Output of a DFT surrogate (not first-principles results)

compound, space group, system, theory, remark, result
PbAuO2, "P-1, No. 2", -, ML-hybrid DFT (HSE06), -, predicted Eg 1.42 eV
HfPtAl, "R3, No. 146", -, ML-DFT (r2SCAN), -, ħω_p 1.76 eV
InP(110) contacted by Zr3Cu4Si2, -, -, ML-DFT (r2SCAN), -, specific interface energy γi 0.16 J m⁻²
Cu3GaAl2Se6, "C2, No. 5", Si_Al, ML-r2SCAN with HSE06 band edges, further charges may be stable, charge-state transition level (0/−1) referenced to the VBM 1.74 eV
amorphous Si97Ba3 oxynitride with 40% N, -, -, ML-r2SCAN+rVV10, a learned potential made the glass, E 129 GPa
Fe6In7GaO21, "Pm, No. 6", -, ML-r2SCAN+U, -, bulk elastic modulus 182 GPa
TiVO4(NO3), "Pcca, No. 54", (2 1 0)-oriented surface, ML-RPBE, -, energy of hydrogen adsorption with the revised Perdew–Burke–Ernzerhof (RPBE) functional -0.54 eV
Pnma SrSnO3(101)/P-1 HfZrO4(101) [baddeleyite (-101)] interface, -, -, ML-r2SCAN+rVV10, this method failed a lab check, interface separation energy 2.49 J m⁻²
Mg3Ca2Si2N6 (1 1 -1), "C2/c, No. 15", from the bulk band edges, ML-DFT (r2SCAN), -, ionization potential 3.42 eV
Ba2Ga9Sn3Ir8, I-42m, -, ML-DFT (r2SCAN), -, ħω_p 2.38 eV
ZrTiMnAlGa2O9, C2/c, -, ML-r2SCAN+U, -, predicted Eg 1.53 eV
BiGaO2(GeO3), Pnma, -, ML-DFT (r2SCAN), -, formation energy per atom -1.72 eV per atom